Calculated results with some random noise added

The Ca(Ga)–Mn(Ga) complex in GaN was studied in approximate HSE06, where its binding energy (positive if they attract) (Fermi level at the valence band's top) equals 0.44 eV.